Ir(001) on SrMoO3(110) (cubic perovskite structure); ML-r2SCAN+rVV10 (remark: this method failed a lab check); work of separation 2.75 J/m²
BaSr₂Sn₆ [P6/mmm]; ML-r2SCAN, quasi-harmonic to first order; direction-averaged linear expansion coefficient α_L(300 K) computed with the r2SCAN functional 22.2 ×10⁻⁶ K⁻¹
LiPbHoSe₃ [Pnma], neutral vacancy on the Se sublattice, in the selenium-rich limit; ML-HSE06+D3; defect formation energy 3.43 eV
Mg₂Zr₃O₈ [C2/m], substitutional Cr impurity at the Zr site, under the most favorable growth conditions for the defect; ML-r2SCAN with HSE06 band edges (remark: further charges may be stable); defect formation energy E^f for a mid-gap Fermi level 0.56 eV